Surrogate-model predictions

[ML-estimated r2SCAN+rVV10] cubic YSe (100)/α-Ti3AlC2 (0001) interface: work of separation = 2.11 J/m^2
[ML-estimated r2SCAN+rVV10] Fm-3m Pb(110) on F-43m BAs(110) (remark: this method failed a lab check: work of separation): work of separation = 1.12 J/m^2
[ML-estimated r2SCAN+rVV10] hexagonal NiSb (10-10)/Heusler Co2MnGe (111) interface: work of separation = 2.94 J/m^2
[ML-estimated r2SCAN+rVV10] SiO2 (001) (P4_32_12)/cubic MgS (100) interface: work of separation = 1.65 J/m^2
[ML-estimated r2SCAN+rVV10] orthorhombic ZrSi (001)/pyrite-type PdAs2 (110) interface: work of separation = 2.1 J/m^2
[ML-estimated r2SCAN+rVV10] P-62m TaN(11-20) on Fm-3m Co(110): work of separation = 2.84 J/m^2
[ML-estimated r2SCAN+rVV10] I4/mcm Cr5B3(112) on P-3m1 Ag2BaS2(0001) (remark: this method failed a lab check: work of separation): work of separation = 2.05 J/m^2
[ML-estimated r2SCAN+rVV10] P-6m2 LiPd(10-11) on P-6m2 GaSe(0001) (remark: this method failed a lab check: work of separation): work of separation = 0.88 J/m^2
[ML-estimated r2SCAN+rVV10] cubic CoSi (111)/MoSi2-type OsAl2 (001) interface (remark: this method failed a lab check: work of separation): work of separation = 4.01 J/m^2
[ML-estimated r2SCAN+rVV10] fcc Co (111)/hexagonal NbSe2 (0001) interface: work of separation = 1.73 J/m^2
[ML-estimated r2SCAN+rVV10] Fm-3m Al(111) on P42/mnm CrO2(101): work of separation = 2.72 J/m^2
[ML-estimated r2SCAN+rVV10] tetragonal Zr3Te (100)/orthorhombic AlInN2 (100) [wurtzite (11-20)] interface (remark: this method failed a lab check: work of separation): work of separation = 3.17 J/m^2
[ML-estimated r2SCAN+rVV10] Fm-3m ZrB12(100) on Fd-3m YPt2(110): work of separation = 3.43 J/m^2
[ML-estimated r2SCAN+rVV10] cubic CsBr (110)/cubic Cu3VS4 (110) interface: work of separation = 0.62 J/m^2
[ML-estimated r2SCAN+rVV10] hexagonal ZnO (11-20)/α-BiNbO4 (100) interface: work of separation = 1.48 J/m^2
[ML-estimated r2SCAN+rVV10] orthorhombic SrSnO3 (001)/cubic Li2S (110) interface: work of separation = 1.38 J/m^2
[ML-estimated r2SCAN+rVV10] cubic AlP (110)/orthorhombic Sb2S3 (100) interface: work of separation = 0.49 J/m^2
[ML-estimated r2SCAN+rVV10] oP10-CrB4 (100)/hcp Os (10-10) interface: work of separation = 5.34 J/m^2
[ML-estimated r2SCAN+rVV10] CsCl-type NdCd (110)/orthorhombic Pd2B (101) interface: work of separation = 2.91 J/m^2
[ML-estimated r2SCAN+rVV10] cubic CdS (111)A/cubic GaAs (111)A interface: work of separation = 0.88 J/m^2
[ML-estimated r2SCAN+rVV10] hcp Os (10-10)/tetragonal NbAs (101) interface: work of separation = 4.11 J/m^2
[ML-estimated r2SCAN+rVV10] rhombohedral Bi2Te2S (0001)/tetragonal CdSnAs2 (110) interface: work of separation = 0.24 J/m^2
[ML-estimated r2SCAN+rVV10] orthorhombic PdSi (111)/cubic MgPd (110) interface: work of separation = 2.6 J/m^2
[ML-estimated r2SCAN+rVV10] cubic LaPt2 (111)/trigonal SrZn2As2 (0001) interface (remark: this method failed a lab check: work of separation): work of separation = 2.02 J/m^2